A fitted model's guesses

Q: What does ML-r2SCAN+rVV10 with HSE06 band edges give for CoAl(110) on La2SiO5(100) (X1 oxyorthosilicate structure)?
A: The n-type Schottky barrier height is 2.7 eV.

Task: estimate the ML-r2SCAN+rVV10 with HSE06 band edges result for In(101) on BiOCl(001) (matlockite structure).
Answer: n-type Schottky barrier height -0.2 eV